- NiPd3Zn in C2/m: ML-r²SCAN spin polarization P of the electric current 52 %
- CuGe₄Pt₂ in R-3m, #166: ML-r²SCAN spin polarization P of the electric current 14 %
- Ba₂InIr₅RuSr₈ in P-1, #2: ML-r²SCAN spin polarization P of the electric current 0 %
- Ni₄P₃Pd in Pmma, #51: ML-r²SCAN spin polarization P of the electric current 15 %
- K4Nb8ZnCr2Cu in Fddd: ML-r2SCAN+rVV10 spin polarization P of the electric current 0 %
- Al₁₀Fe₄LaPd₂Zr₁₂ in P-1, #2: ML-r²SCAN spin polarization P of the electric current 10 %
- Tl2Ir2O7 in Imma: ML-r²SCAN spin polarization P of the electric current -32 %
- MnPt₂Ti in P4/mmm, #123: ML-r²SCAN spin polarization P of the electric current -49 %
- CaFeOSc in P4/nmm, #129: ML-r²SCAN spin polarization P of the electric current -1 %
- Ti2Mn5AlB2 in P4/mbm: ML-r²SCAN spin polarization P of the electric current 33 %
- Au₂VZn in P4/mmm, #123: ML-r²SCAN spin polarization P of the electric current 5 %
- Cu₅HfSc₄ in P4/mmm, #123: ML-r²SCAN spin polarization P of the electric current -13 %
- Ge₂Ni₉Sb in P4/mmm, #123: ML-r²SCAN spin polarization P of the electric current 27 %
- NiTcZn₂ in I4/mmm, #139: ML-r²SCAN spin polarization P of the electric current 14 %
- ScRuIrAl in F-43m: ML-r²SCAN spin polarization P of the electric current -8 %
- CuFeGeSr in R3m, #160: ML-r2SCAN+rVV10 spin polarization P of the electric current 32 %
- AuCu₃Mn₃MoP₄ in Pnma, #62: ML-r²SCAN spin polarization P of the electric current 12 %
- Gd₂Ge₄Nb₃ in Pnma, #62: ML-r²SCAN spin polarization P of the electric current 4 %
- EuMg₂MoO₆ in P2₁/c, #14: ML-r²SCAN spin polarization P of the electric current 99 %
- MgRu₃Sc₄ in P4/mmm, #123: ML-r²SCAN spin polarization P of the electric current 9 %
- Cr₃Cu₂Ge₆HfSi₆ in P-4m2, #115: ML-r²SCAN spin polarization P of the electric current -14 %
- AuFeP in P21/m: ML-r²SCAN spin polarization P of the electric current 22 %
- CoGeTe in P2₁/c, #14: ML-r²SCAN spin polarization P of the electric current 72 %
- CoNi₂Si in P2₁/m, #11: ML-r²SCAN spin polarization P of the electric current 60 %